Estimates for ideal, clean interfaces

Pm-3m YZn(100) on Fm-3m ZrB12(100) | ML-r2SCAN+rVV10 | ideal work of separation 3.87 J m⁻²